{"formula": "BaP2", "sg": "P43212", "xc": "ML-DFT-HSE06", "predicted band gap [eV]": 1.46}
{"formula": "C3H3N7O3", "sg": "P-1", "xc": "ML-DFT-HSE06", "predicted band gap [eV]": 3.73}
{"formula": "CsRe2P5", "sg": "P321", "xc": "ML-HSEsol", "predicted band gap [eV]": 0.61}
{"formula": "Mn₁₂Rh₄N", "sg": "P2/m", "xc": "ML-DFT-HSE06", "predicted band gap [eV]": 0.00}